Neural-network predictions for materials that may not exist (not calculations).

We ran ML-r²SCAN on B13Gd3O24 (space group #1) and found that its universal anisotropy factor AU is 1.21.